This document contains no calculations or measurements, only machine-learned estimates of what each named method would give. Some random noise has been added.

The interfacial segregation energy for a single selenium atom replacing Si at the junction of yttrium and silicon(110) (remark: an idealized interface), according to ML-predicted r2SCAN, is about -3.1 eV.
Next is the B_Si substitutional defect located at the silicon(100)/Pt3Pb (relaxed from COD 1523554) boundary (remark: an idealized interface), where ML-predicted r2SCAN puts the energy of segregation (dopant at the optimal interface site minus dopant in the semiconductor) at about 0.0 eV.
Next is one nitrogen atom in an interstitial position in the interfacial region of IrGe/SiGe(110) (remark: an idealized interface), where ML-predicted r2SCAN puts the interface segregation energy at about -1.0 eV.
The ML-predicted r2SCAN functional places the segregation energy (final minus initial energy as the dopant leaves the semiconductor interior for the best interface site) for one tungsten atom in an interstitial position at the interface of nickel disilicide on germanium(111) (remark: an idealized interface) at -4.35 eV.
The ML-predicted r2SCAN number for the segregation energy (minimum dopant energy over interface sites minus its energy within the semiconductor) of the Ga_Si substitutional defect at the interface between ScPt and silicon(111) (remark: an idealized interface) is -0.5 eV.
ML-predicted r2SCAN predicts the dopant segregation energy (positive if the dopant prefers the semiconductor interior to every interface site) for the aluminum (fcc)/germanium(100) interface with substitutional carbon on the Ge site (remark: an idealized interface) to be -1.5 eV.
Using ML-predicted r2SCAN, we find that the energy of segregation (dopant at the optimal interface site minus dopant in the semiconductor) for an interstitial hydrogen atom where Nb2Se3 meets silicon(110) (remark: an idealized interface) is -1.0 eV.
For an interstitial chromium atom at the buried interface of YZn-covered silicon(100) (remark: an idealized interface), the bulk-to-interface transfer energy (dopant energy at the best interface site minus that in the semiconductor) at the ML-predicted r2SCAN level of theory is -2.15 eV.
Question: For the fluorine interstitial at the plane of contact between hafnium (hcp) and SiGe(100) (remark: an idealized interface), what is the segregation energy (dopant energy at the best interface site minus that inside the semiconductor) in ML-predicted r2SCAN? Answer: -1.7 eV.
The ML-predicted r2SCAN value of the bulk-to-interface segregation energy for an interface between lead (fcc) and germanium(100) containing arsenic occupying one Ge site (remark: an idealized interface) is -1.56 eV.
[ML-predicted r2SCAN] The interface segregation energy for carbon on the Ge sublattice at the interface between tantalum disilicide and germanium(110) (remark: an idealized interface) is about -1.17 eV.
The short answer is that the ML-predicted r2SCAN interface segregation energy for one chromium atom in an interstitial position at the interface that silicon(111) forms with rhenium (remark: an idealized interface) is about -1.99 eV.
The table lists the ML-predicted r2SCAN best-site segregation energy for an interface between zirconium disilicide (C49) and SiGe(100) containing an interstitial niobium atom (remark: an idealized interface) as -2.3 eV.
This section concerns substitutional magnesium at an interface site in the titanium nitride (rock salt)/germanium(110) stack (remark: an idealized interface), whose bulk-to-interface transfer energy (dopant energy at the best interface site minus that in the semiconductor) in ML-predicted r2SCAN is about -2.5 eV.
The ML-predicted r2SCAN number for the segregation energy (minimum dopant energy over interface sites minus its energy within the semiconductor) of tellurium on a host lattice site at the molybdenum (bcc)/germanium(111) interface (remark: an idealized interface) is about -2.6 eV.
The dopant segregation energy (best interface site relative to the semiconductor interior, negative if the interface is preferred) obtained with ML-predicted r2SCAN for a single nitrogen interstitial at the boundary between silicon(110) and a film of Ti3Pd5 (remark: an idealized interface) is -1.22 eV.
When the Nb_i defect where gallium oxide meets Si3Ge(001) (remark: an idealized interface; a learned potential made the glass) is treated with ML-predicted r2SCAN, the dopant segregation energy (positive if the dopant prefers the semiconductor interior to every interface site) is about -1.6 eV.
The segregation energy per atom (most stable interface position minus a position inside the semiconductor) for bismuth on a host lattice site placed at the erbium monosilicide (CrB type)-on-silicon(110) interface (remark: an idealized interface), according to ML-predicted r2SCAN, is about -0.4 eV.
